About these data: all values are estimated by a machine-learned model of the named method and are neither calculated nor measured. Some random noise has been added.

This section concerns interstitial W at the boundary between Si(001) and a film of RhIn (remark: an idealized interface), whose segregation energy (dopant energy at the best interface site minus that inside the semiconductor) in ML-estimated r2SCAN is -2.1 eV.
In ML-estimated r2SCAN+rVV10, the interfacial work of separation associated with the Al(111)/rhombohedral trifluoride-type AlF3(01-12) boundary decorated with F at 0.25 monolayer coverage (remark: this method failed a lab check: a work of adhesion's change between two substrates) is 1.05 J/m2.
As for P on a host lattice site located at the Si(001)/Ni2Ga3 boundary (remark: an idealized interface), the segregation energy per dopant atom with ML-estimated r2SCAN comes out at -0.7 eV.
The relaxed separation energy per unit area for Zr-ended aluminium diboride-type ZrB2(0001) coated with TiN(001), with B at a coverage of 1/4 ML at the boundary (remark: not checked against measurements), according to ML-estimated r2SCAN, is about 2.8 J/m2.
Q: What is the ML-estimated r2SCAN segregation energy (minimum dopant energy over interface sites minus its energy within the semiconductor) for a single vanadium interstitial in the interfacial region of ScRh3/Si(110) (remark: an idealized interface)? A: about -2.7 eV.
